Estimated by a model fitted to DFT

| formula | space group | system | theory | result |
|---|---|---|---|---|
| 4H-SiC | - | +2 state of Ta on interstitial sites | ML-estimated r2SCAN | migration barrier 2.24 eV |
| Al2O3 | C2/m | vacancy-mediated P_O (V_O partner) in charge state 0, θ-phase | surrogate r2SCAN | activation energy for migration 3.68 eV |
| ZnO | P63mc | migration of interstitial Pt, wurtzite, charge +2 | ML-predicted HSE06 | long-range migration barrier 1.31 eV |
| GaSb | - | Nb on Ga moving with a neighbouring V_Ga carrying total charge -2, zinc-blende | surrogate r2SCAN | migration barrier 1.76 eV |
| garnet Y3Al5O12 | - | Ru interstitial, q = +4 | surrogate HSE06 | hopping barrier for long-range diffusion 1.52 eV |
| bixbyite Y2O3 | - | Na on Y moving with a neighbouring V_Y in the -5 charge state | ML-estimated r2SCAN | activation energy for migration 2.33 eV |
| crystalline InGaZnO4, with Ga and Zn ordered in rows | - | interstitial Pt in charge state +4 | surrogate HSE06 | long-range migration barrier 2.09 eV |
| Ge | - | interstitially diffusing Ta with charge +1, diamond-cubic | ML-estimated r2SCAN | energy barrier for diffusion (excluding formation) 1.56 eV |
| GeO2 | P3121 | interstitial Co diffusion, α-quartz, charge +1 | ML-predicted r2SCAN | migration barrier 0.29 eV |
| ZrO2 | P42/nmc | Be migration by the vacancy mechanism, tetragonal, on Zr's site, paired with a vacancy of Zr, charge -6 | ML-predicted r2SCAN | long-range migration barrier 2.08 eV |
| InP | - | Ge on interstitial sites with charge -2, zinc-blende | ML-predicted r2SCAN | kinetic barrier to long-range diffusion 1.06 eV |
| rhombohedral yttrium oxide fluoride | - | interstitial vanadium diffusion, q = +5 | ML-HSE | migration barrier 2.09 eV |
| zinc-blende GaP | - | interstitially diffusing Ge in the -2 charge state | ML-estimated r2SCAN | migration enthalpy 1.05 eV |
| ZnSe | F-43m | Sn_i(0), zinc-blende | ML-estimated r2SCAN | rate-limiting migration barrier 0.71 eV |
| Ga2O3 | C2/m | antimony hopping via vacancies, β-phase, on Ga's site, paired with a vacancy of Ga, charge -3 | estimated r2SCAN | migration energy 2.5 eV |
| BeO | - | Br interstitial with charge +1, wurtzite | estimated HSE06 | diffusion barrier 1.97 eV |